| compound | method | remark | electron barrier [eV] |
|---|---|---|---|
| single-layer arsenene/CoSi₂(110) interface | ML-r2SCAN+rVV10 with HSE06 band edges | this method failed a lab check | 0.74 |
| monolayer SnO on PtTe2 | ML-r2SCAN+rVV10 with HSE06 band edges | this method failed a lab check | 2.05 |
| single-layer α-In₂Se₃ (octahedral In down)/NiSi₂(111) interface | ML-r2SCAN+rVV10 with HSE06 band edges | this method failed a lab check | -0.44 |
| single-layer GeSe/Ag(100) interface | ML-r2SCAN+rVV10 with HSE06 band edges | this method failed a lab check | 0.73 |
| single-layer MoS₂/ZrTe₂ interface | ML-r2SCAN+rVV10 with HSE06 band edges | this method failed a lab check | 0.82 |
| monolayer HfS2 on ZrSiSe | ML-r2SCAN+rVV10 with HSE06 band edges | this method failed a lab check | 0.29 |
| single-layer α-In₂Se₃ (tetrahedral In down)/In(001) interface | ML-r2SCAN+rVV10 with HSE06 band edges | this method failed a lab check | 0.15 |
| single-layer SnSe₂/Ti₂CCl₂ interface | ML-r2SCAN+rVV10 with HSE06 band edges | this method failed a lab check | 0.20 |
| single-layer h-BN/Mo(110) interface | ML-r2SCAN+rVV10 with HSE06 band edges | this method failed a lab check | 2.07 |
| single-layer SnSe/Cr(110) interface | ML-r2SCAN+rVV10 with HSE06 band edges | this method failed a lab check | 0.78 |
| single-layer Bi₂Te₃/PdTe₂ interface | ML-r2SCAN+rVV10 with HSE06 band edges | this method failed a lab check | -0.37 |
| monolayer WSSe (S side down) on NiSi2(110) | ML-r2SCAN+rVV10 with HSE06 band edges | this method failed a lab check | 0.87 |
| single-layer Bi₂Te₃/Ag(110) interface | ML-r2SCAN+rVV10 with HSE06 band edges | this method failed a lab check | -0.84 |
| single-layer ZrSe₂/TiS₂ interface | ML-r2SCAN+rVV10 with HSE06 band edges | this method failed a lab check | 0.88 |
| single-layer HfSe₂/ZrC(100) interface | ML-r2SCAN+rVV10 with HSE06 band edges | this method failed a lab check | 0.17 |
| monolayer PdSe2 on graphite | ML-r2SCAN+rVV10 with HSE06 band edges | this method failed a lab check | 0.99 |
| single-layer phosphorene/V(110) interface | ML-r2SCAN+rVV10 with HSE06 band edges | this method failed a lab check | 0.71 |
| monolayer SnO on Pt(111) | ML-r2SCAN+rVV10 with HSE06 band edges | this method failed a lab check | 1.79 |
| single-layer PtS₂/NbN(100) interface | ML-r2SCAN+rVV10 with HSE06 band edges | this method failed a lab check | 0.89 |
| single-layer BiOI/NbSe₂ interface | ML-r2SCAN+rVV10 with HSE06 band edges | this method failed a lab check | 0.89 |
| single-layer PbI₂/Au(111) interface | ML-r2SCAN+rVV10 with HSE06 band edges | this method failed a lab check | 0.28 |
| single-layer PtSe₂/Ru(101̄1) interface | ML-r2SCAN+rVV10 with HSE06 band edges | this method failed a lab check | 1.23 |
| single-layer SnS/Ga(010) interface | ML-r2SCAN+rVV10 with HSE06 band edges | this method failed a lab check | 0.89 |
| single-layer ZrSe₃/NiTe₂ interface | ML-r2SCAN+rVV10 with HSE06 band edges | this method failed a lab check | 0.41 |
| single-layer ZrS₂/Y(0001) interface | ML-r2SCAN+rVV10 with HSE06 band edges | this method failed a lab check | 0.44 |
| single-layer α-In₂Se₃ (octahedral In down)/RhTe₂ interface | ML-r2SCAN+rVV10 with HSE06 band edges | this method failed a lab check | -0.15 |
| single-layer Bi₂Se₃/CoSi₂(110) interface | ML-r2SCAN+rVV10 with HSE06 band edges | this method failed a lab check | -0.61 |
| single-layer ZrSe₃/Ir(100) interface | ML-r2SCAN+rVV10 with HSE06 band edges | this method failed a lab check | 0.21 |
| single-layer SnS/TiTe₂ interface | ML-r2SCAN+rVV10 with HSE06 band edges | this method failed a lab check | 1.72 |
| single-layer PdS₂/NbS₂ interface | ML-r2SCAN+rVV10 with HSE06 band edges | this method failed a lab check | 1.66 |
| monolayer MoSi2N4 on Ta(111) | ML-r2SCAN+rVV10 with HSE06 band edges | this method failed a lab check | -0.07 |
| monolayer MoS2 on Zn(10-10) | ML-r2SCAN+rVV10 with HSE06 band edges | this method failed a lab check | 0.47 |